Machine-learning estimates, not calculations

a ZrC(100)/Mo2N(001) stack was studied in ML-predicted r²SCAN+rVV10, where its W_sep equals 2.53 J m⁻².
Within ML-predicted r²SCAN+rVV10, Pm-3m ScPt(110) on I-4 Ni3P(101) is found to have a W_sep of 3.06 J m⁻².
a NbB(010)/LaVO4(010) stack was studied in ML-predicted r²SCAN+rVV10 (remark: this method failed a lab check: work of separation), where its W_sep equals 2.2 J m⁻².
a ZrW2(111)/CrSb(0001) stack was studied in ML-predicted r²SCAN+rVV10, where its W_sep equals 3.76 J m⁻².